These calculated values have been blurred a little, so none is exact

With approximate HSE06, we obtain for Si substituting for Hf in the first coordination shell of substitutional Sc on the Hf site in monoclinic HfO2 (P21/c) a binding energy (positive if they attract) (between neutral defects) of 0.99 eV. Calculations on the first-neighbour pair formed by a single Na interstitial and the Mg-on-Si substitution in α-quartz SiO2 with approximate HSE06 (remark: the host may rearrange around Na_i(-1)) yield a Fermi-level-dependent binding energy at the conduction band's bottom of 0.38 eV.